# Learned estimates of DFT results for possibly hypothetical materials (not first-principles results)

KLiTiSe3 (space group C2/c), at 300 K | ML-r²SCAN | k$_{L}$ (no isotope scattering): 1.02 W/(m K)
Sr$_{2}$ZnSi$_{2}$O$_{7}$ (space group C2/c) | ML-r²SCAN | average lattice thermal conductivity κ$_{L}$ at 300 K without isotope scattering (Boltzmann transport equation, r2SCAN): 2.75 W/(m K)
CoB$_{4}$Rh$_{2}$C$_{2}$S$_{12}$ (space group P2), temperature: 300 K | ML-r²SCAN | k$_{L}$ (no isotope scattering): 12.0 W/(m K)
LiInGaAsS2 (space group Imm2), at 300 K | ML-r2SCAN+rVV10 | k$_{L}$ (no isotope scattering): 11.5 W/(m K)